To the reader: each result here is what a machine-learned model estimates the named functional would give, not a calculation or measurement. Some random noise has been added.

The ML-estimated HSE06 functional places the capture energy (drop in energy on adding one neutral interstitial to the neutral cluster) for the defect in silicon made by adding an interstitial Hf atom to a cluster of three B substituted next to a vacancy at 4.8 eV.
ML-estimated HSE06 puts the pair binding strength (energy by which the neutral pair lies below its separate neutral constituents) for the first-neighbour pair formed by Be occupying one Ge site and one Mn atom in an interstitial position in SiGe (F-43m) at 1.8 eV.
Applied to Sn on the Si sublattice paired with the Si monovacancy at nearest-neighbour distance in SiGe (F-43m), ML-estimated HSE06 gives the binding energy (cost of moving the two defects far apart, all species neutral) as about 0.5 eV.
With ML-estimated HSE06, the pair stabilization energy (energy saved by combining two neutral defects into a neutral complex) for an extra Mn atom between lattice sites and the Br_Si substitutional defect in adjacent positions in the SiGe, ordered as zinc blende (the real alloy is random) lattice is about 1.7 eV.
